# ML estimates for real and hypothetical materials (not first-principles results)

BaF2MoO3 [P21, no. 4] by ML-r2SCAN (remark: without LO-TO splitting) → maximum zone-center phonon frequency (no LO-TO splitting) 973 1/cm
O8S2Zn [C2/m, no. 12] by ML-r²SCAN+U+rVV10 (remark: without LO-TO splitting) → maximum zone-center phonon frequency (no LO-TO splitting) 1395 1/cm
As4FeO14V [P1, no. 1] by ML-r²SCAN+U (remark: without LO-TO splitting) → maximum zone-center phonon frequency (no LO-TO splitting) 1014 1/cm
Be2F14IrLi2Ti [I-4m2, no. 119] by ML-r²SCAN+U (remark: without LO-TO splitting) → maximum zone-center phonon frequency (no LO-TO splitting) 904 1/cm
tantalum(V) oxide [P41212, no. 92] by ML-r2SCAN (remark: without LO-TO splitting) → maximum zone-center phonon frequency (no LO-TO splitting) 974 1/cm
sodium fluoride [Pbcm, no. 57] by ML-r²SCAN+rVV10 (remark: without LO-TO splitting) → maximum zone-center phonon frequency (no LO-TO splitting) 321 1/cm
InO3Y [R-3, no. 148] by ML-r2SCAN (remark: without LO-TO splitting) → maximum zone-center phonon frequency (no LO-TO splitting) 598 1/cm
Ca3GaC2 [P63/mmc] by ML-r2SCAN (remark: without LO-TO splitting) → maximum zone-center phonon frequency (no LO-TO splitting) 1064 1/cm
LiMgRbS2 [I-4m2, no. 119] by ML-r2SCAN (remark: without LO-TO splitting) → maximum zone-center phonon frequency (no LO-TO splitting) 409 1/cm
alpha-Be17Ti2 by ML-r2SCAN (remark: without LO-TO splitting) → maximum zone-center phonon frequency (no LO-TO splitting) 854 1/cm
S2SnSr [Pmc21, no. 26] by ML-r2SCAN (remark: without LO-TO splitting) → maximum zone-center phonon frequency (no LO-TO splitting) 306 1/cm
Ba3Al(GaO3)3 [R-3] by ML-r2SCAN (remark: without LO-TO splitting) → maximum zone-center phonon frequency (no LO-TO splitting) 781 1/cm
Ge3O23Sc4Sn4Zn3 [Amm2, no. 38] by ML-r2SCAN (remark: without LO-TO splitting) → maximum zone-center phonon frequency (no LO-TO splitting) 790 1/cm
dysprosium(III) selenide [Pnma, no. 62] by ML-r²SCAN+rVV10 (remark: without LO-TO splitting) → maximum zone-center phonon frequency (no LO-TO splitting) 224 1/cm
Ba11Ga2Sb12 [R-3c, no. 167] by ML-r²SCAN+rVV10 (remark: without LO-TO splitting) → maximum zone-center phonon frequency (no LO-TO splitting) 211 1/cm
copper chromate [P-1, no. 2] by ML-PBEsol+U (remark: without LO-TO splitting) → maximum zone-center phonon frequency (no LO-TO splitting) 973 1/cm
Hg5Mg7S12 [C2, no. 5] by ML-r²SCANh (remark: without LO-TO splitting) → maximum zone-center phonon frequency (no LO-TO splitting) 375 1/cm
Li14ZnCuRhO10 [Imma] by ML-r2SCAN (remark: without LO-TO splitting) → maximum zone-center phonon frequency (no LO-TO splitting) 684 1/cm
BaHo2S4 [I41/amd, no. 141] by ML-HSE06 (remark: without LO-TO splitting) → maximum zone-center phonon frequency (no LO-TO splitting) 337 1/cm
PbS4Sr3 [I4/mmm, no. 139] by ML-r²SCAN+rVV10 (remark: without LO-TO splitting) → maximum zone-center phonon frequency (no LO-TO splitting) 218 1/cm
As10Ba3Cu3Sc2Se [P21, no. 4] by ML-r²SCAN+rVV10 (remark: without LO-TO splitting) → maximum zone-center phonon frequency (no LO-TO splitting) 275 1/cm
Bi4O12SrZn [P21/m, no. 11] by ML-r2SCAN (remark: without LO-TO splitting) → maximum zone-center phonon frequency (no LO-TO splitting) 648 1/cm
In6O10 [P21/c, no. 14] by ML-r2SCAN (remark: without LO-TO splitting) → maximum zone-center phonon frequency (no LO-TO splitting) 727 1/cm
Ag2CoS3Zn [Cc, no. 9] by ML-r²SCAN+rVV10 (remark: without LO-TO splitting) → maximum zone-center phonon frequency (no LO-TO splitting) 347 1/cm